Machine-learning estimates, not calculations

estimated r2SCAN+rVV10 run on P213 PdGa(100) on Pm-3m HoMg(110) finished: ideal work of separation = 2.65 J/m²
estimated r2SCAN+rVV10 run on titanium disilicide (010) (C54 type) with a lithium(110) overlayer (remark: this method has passed no lab check, and failed one on pairs that react) finished: ideal work of separation = 1.84 J/m²
estimated r2SCAN+rVV10 run on P6/mmm VB2(10-12) on I4/mcm Ta2Ni(110) finished: ideal work of separation = 5.1 J/m²
estimated r2SCAN+rVV10 run on niobium disilicide (0001)/titanium aluminide (001) finished: ideal work of separation = 4.59 J/m²